Provenance: each value below was estimated by a machine-learned model emulating the named method, and none was calculated or measured. Some random noise has been added.

Our surrogate HSE estimate of the association energy (neutral defects, > 0 is attractive) for the Na<sub>Y</sub>-N<sub>O</sub> complex in cubic Y<sub>2</sub>O<sub>3</sub> is 0.0 eV.
Q: What is the surrogate r²SCAN dopant segregation energy for Cu at an interstitial site at the Mo$_{3}$Si/Si(110) interface (remark: an idealized interface)? A: about -2.0 eV.
In the surrogate HSE description of manganese on the germanium site next to a vanadium interstitial in zinc blende Si₀.₅Ge₀.₅ (alloy in an ordered configuration), the binding energy of the complex for neutral defects (isolated defects minus complex) is 2.70 eV.
The surrogate HSE functional places the binding energy of the complex for neutral defects (energy cost of separating the pair) for the (Na_Be + Y_Be) complex in bromellite (BeO) at 6.0 eV.
Surrogate r²SCAN predicts the work of separation for Ag(001) on Si-terminated V$_{3}$Si(111) (A15 structure) with 6.2 atoms/nm² of Cr where the two meet (remark: not checked against measurements) to be about 2.2 J/m^2.
System: ScRu on Si(111) with one Mo atom in an interstitial position at the interface (remark: an idealized interface); functional: surrogate r²SCAN; interface segregation energy (referenced to the dopant inside the semiconductor, negative if the best interface site attracts it): about -2.9 eV.
In this work, the association energy (energy released on pairing) for neutral pair from neutral constituents for a pair made of the Ta interstitial and Ge on the In site in cubic indium sesquioxide at the surrogate HSE level is about 0.5 eV.
Surrogate HSE | the Na_Ge-Na_i complex in zinc blende Si0.5Ge0.5 (compositionally ordered alloy) | pairing energy for neutral defects (isolated defects minus complex) | 2.0 eV
Method: surrogate HSE; property: E_b for neutral pair from neutral constituents (positive if bound); structure: Cu on Y's site next to interstitial H in cubic Y2O3 (Ia-3); value: about 4.7 eV.
Using surrogate HSE, we find that the interstitial binding energy (relative to the existing neutral cluster and a distant neutral interstitial, positive if bound) for diamond-cubic Ge (Fd-3m) containing an extra Nb atom between lattice sites attached to a vacancy whose nearest neighbours include four Be is 2.51 eV.
Note that the surrogate HSE complex binding energy (neutral pair from neutral constituents, positive if bound) for H on Ge's site next to interstitial Cl in diamond-cubic Ge (Fd-3m) is 2.2 eV.
What does surrogate r2SCAN+rVV10 give for the work of adhesion (energy per area to part the interface into relaxed surfaces, leaving the impurity where the energy is lower) of the Ag(111)/LaOBr(001) (matlockite structure) interface with 3.5e14 Cl atoms per square centimetre (remark: this method failed a lab check: a work of adhesion's change between two substrates)? about 0.5 J/m^2.
